# Properties predicted by machine learning

Calculations on Al24.3Ti9.7Si3.4O62.6 glass with ML-r²SCAN+rVV10 (remark: a learned potential made the glass) yield a formation energy of -3.21 eV/atom.